Neural-network predictions:

At the ML-r2SCAN+U level, monoclinic Y5W2Se12 (space group C2/m) shows a longitudinal acoustic velocity of 3.92 km/s.
According to ML-DFT (r2SCAN), tetragonal CaIr2Zn2Rh (space group P4/mmm) has a longitudinal acoustic velocity of 4.39 km/s.